A fitted model's guesses for known or invented materials (not simulated directly).

In2NbO5 (P2/c), (111) surface by ML-r2SCAN -> ionization energy 5.62 eV